Machine-learning estimates, not calculations

According to ML-estimated HSE06, the first-neighbour pair formed by the Ni_i defect and the Pd_Si substitutional defect in silicon (remark: shallow levels aren't counted) has a +1/0 charge-state transition energy above the VBM of 0.27 eV.
At the ML-HSE06 level, a single Ge atom replacing Ga directly beside a single Cr interstitial in wurtzite GaN (remark: shallow levels aren't counted) shows a transition level for +2/+1 relative to the VBM of 2.13 eV.
According to surrogate HSE06 hybrid DFT, a complex of vanadium at an interstitial site and arsenic on the oxygen site in theta-Al2O3 (remark: shallow levels aren't counted) has an ε(+2/+1) − E_v of 2.1 eV.
According to ML-estimated HSE06, Fe substituting for La and interstitial H side by side in hexagonal La2O3 (P-3m1) (remark: shallow levels aren't counted) has a location of ε(+3/+2) above the valence band edge of 0.19 eV.
At the ML-estimated HSE06 level, Ag on Si's site next to C on N's site in β-Si3N4 (remark: shallow levels aren't counted) shows a E(+2/+1) − E_VBM of 0.34 eV.
At the ML-HSE06 level, the 1NN complex of an interstitial Na atom with I at a site normally held by O in monoclinic HfO2 (remark: shallow levels aren't counted) shows a +4/+2 thermodynamic level (from VBM) of 0.95 eV.
At the surrogate HSE06 level, interstitial Cr immediately neighbouring F on the C sublattice in 4H-SiC (remark: shallow levels aren't counted) shows a (+1/0) level measured from the valence band maximum of 2.21 eV.
According to ML-HSE06, a vacancy on the Sr site beside a Ga_Sr substitution in tetragonal SrTiO3 (I4/mcm) (remark: shallow levels aren't counted) has a ε(+1/-1) above the valence band maximum of 0.64 eV.